compound, space group, case, functional, remark, result
a-HfO2/BaTl interface, -, -, ML-DFT-r2SCAN, a learned potential made the glass; this method failed a lab check, metal gate effective work function 3.28 eV
AsSbTe, Pbca, "(010)-oriented surface, from the bulk band edges", ML-DFT-HSE06, -, E_vac − E_VBM 4.70 eV
SrMgIn4Te2P2O17, P-1, "(010)-oriented surface, from the bulk band edges", ML-DFT-r2SCAN, -, E_vac − E_VBM 7.03 eV
PdMo3, Pm-3m, -, ML-DFT-r2SCAN, -, modulus of elasticity in shear 103 GPa